Estimated by a model fitted to DFT

We ran ML-predicted r2SCAN+rVV10 on hexagonal LaBr3(10-10) covered by α-V3S(101) (remark: this method failed a lab check: work of separation) and found that its W_sep is 0.7 J m⁻².
We ran ML-predicted r2SCAN+rVV10 on tetragonal CuGaS2(101) covered by hexagonal NiSb(10-10) (remark: this method failed a lab check: work of separation) and found that its W_sep is 0.65 J m⁻².
When chalcopyrite CaGeN2(110) covered by trigonal CaCd2Sb2(0001) is calculated with ML-predicted r2SCAN+rVV10, the W_sep is 0.89 J m⁻².
We ran ML-predicted r2SCAN+rVV10 on rhombohedral Ba2NF(10-14) covered by hexagonal SrP(10-10) and found that its W_sep is 1.04 J m⁻².
When TiO2(101) (P4_2/mnm) covered by monoclinic SrAl4O7(100) is calculated with ML-predicted r2SCAN+rVV10, the W_sep is 1.09 J m⁻².
When trigonal Ge2As2Te5(0001) covered by zinc-blende BeTe(111)B is calculated with ML-predicted r2SCAN+rVV10, the W_sep is 0.39 J m⁻².
When P4/mmm MnAl(001) on Im-3 IrAs3(100) is calculated with ML-predicted r2SCAN+rVV10 (remark: this method failed a lab check: work of separation), the W_sep is 2.92 J m⁻².
When the interface between Sr(001) and fluorite-structured NiSi2(111) is calculated with ML-predicted r2SCAN+rVV10 (remark: this method has passed no lab check, and failed one on pairs that react), the W_sep is 1.85 J m⁻².